According to ML-r2SCAN meta-GGA, ZnBeSiO4 (space group P2/m) (temperature: 300) has an isotope-pure κph at T = 300 K, averaged over directions (BTE, r2SCAN) of 14 W m-1 K-1. According to ML-r2SCAN meta-GGA, Na5(CN2)2(N3) (space group I4/mmm) has an estimated bandgap energy of 3.2 eV. According to ML-r2SCAN meta-GGA, Ca3HoRhO6 (space group R-3c) has a high-frequency relative permittivity of 4.5. According to ML-r²SCAN with HSE06's shift, amorphous Si0.73Ge0.2Mg0.07O1.93 (remark: a learned potential made the glass; this method failed a lab check) has an estimated optical gap E_opt from Tauc extrapolation of 5.8 eV. According to ML-r²SCAN+rVV10, C10H16O2 (space group Cc) has a heat of formation of -0.2 eV atom⁻¹. At the ML-r²SCAN with HSE06's shift level, amorphous HfAlYOxNy (Hf:Al:Y = 44:28:28, O:N = 68:32) (remark: a learned potential made the glass; this method failed a lab check) shows an estimated optical gap E_opt from Tauc extrapolation of 3.8 eV. At the ML-r²SCAN+rVV10 level, amorphous Ta0.88Hf0.08La0.04O2.42 (remark: a learned potential made the glass) shows an elastic modulus of 93 GPa. According to ML-PBE0, Sr2Nb2O7 (space group Ima2) has an εs of 65.